Properties predicted by machine learning for real and hypothetical materials.

With ML-r2SCAN+rVV10, we obtain for monolayer WSi2N4/Pt (100) an ideal work of separation (unrelaxed) of 0.59 J m⁻².

With ML-r2SCAN+rVV10, we obtain for monolayer ZrNCl on Cd(10-10) an ideal work of separation (unrelaxed) of 0.29 J m⁻².

With ML-r2SCAN+rVV10, we obtain for monolayer GaTe/ZrC (100) an ideal work of separation (unrelaxed) of 0.44 J m⁻².

Calculations on monolayer SnS/Al (111) with ML-r2SCAN+rVV10 yield an ideal work of separation (unrelaxed) of 0.54 J m⁻².

Calculations on monolayer phosphorene/Nb2CS2 with ML-r2SCAN+rVV10 yield an ideal work of separation (unrelaxed) of 0.33 J m⁻².

Calculations on monolayer ZrSe2/TiSe2 with ML-r2SCAN+rVV10 yield an ideal work of separation (unrelaxed) of 0.25 J m⁻².

Calculations on monolayer MoS2/Cu3Au (111) with ML-r2SCAN+rVV10 yield an ideal work of separation (unrelaxed) of 0.84 J m⁻².

With ML-r2SCAN+rVV10, we obtain for monolayer arsenene/PdBi2 an ideal work of separation (unrelaxed) of 0.32 J m⁻².

Calculations on monolayer MoSSe (Se side down)/VTe2 with ML-r2SCAN+rVV10 yield an ideal work of separation (unrelaxed) of 0.30 J m⁻².

With ML-r2SCAN+rVV10, we obtain for monolayer h-BN on Ta(110) an ideal work of separation (unrelaxed) of 0.32 J m⁻².

Calculations on monolayer MoTe2/Mo (100) with ML-r2SCAN+rVV10 yield an ideal work of separation (unrelaxed) of 2.05 J m⁻².

Calculations on monolayer WS2 on Td-MoTe2 with ML-r2SCAN+rVV10 yield an ideal work of separation (unrelaxed) of 0.26 J m⁻².

With ML-r2SCAN+rVV10, we obtain for monolayer TiS3/As (01-12) an ideal work of separation (unrelaxed) of 0.37 J m⁻².

Calculations on monolayer GeS/ZrTe2 with ML-r2SCAN+rVV10 yield an ideal work of separation (unrelaxed) of 0.28 J m⁻².

With ML-r2SCAN+rVV10, we obtain for monolayer MoSi2N4/Bi (01-12) an ideal work of separation (unrelaxed) of 0.29 J m⁻².

With ML-r2SCAN+rVV10, we obtain for monolayer SnSe2/Zr (0001) an ideal work of separation (unrelaxed) of 7.11 J m⁻².

Calculations on monolayer α-In2Se3 (octahedral In down)/Pd (100) with ML-r2SCAN+rVV10 yield an ideal work of separation (unrelaxed) of 2.12 J m⁻².

With ML-r2SCAN+rVV10, we obtain for monolayer PbI2/PtTe2 an ideal work of separation (unrelaxed) of 0.19 J m⁻².

Calculations on monolayer GeSe/NiSi2 (110) with ML-r2SCAN+rVV10 yield an ideal work of separation (unrelaxed) of 0.72 J m⁻².

With ML-r2SCAN+rVV10, we obtain for monolayer GeS/Ca2N an ideal work of separation (unrelaxed) of 2.28 J m⁻².

Calculations on monolayer GeS on ZrC(100) with ML-r2SCAN+rVV10 yield an ideal work of separation (unrelaxed) of 1.03 J m⁻².

With ML-r2SCAN+rVV10, we obtain for monolayer arsenene/Pb (111) an ideal work of separation (unrelaxed) of 0.41 J m⁻².

Calculations on monolayer α-In2Se3 (octahedral In down) on Sb(01-12) with ML-r2SCAN+rVV10 yield an ideal work of separation (unrelaxed) of 0.36 J m⁻².

With ML-r2SCAN+rVV10, we obtain for monolayer PbI2 on ZrN(100) an ideal work of separation (unrelaxed) of 1.53 J m⁻².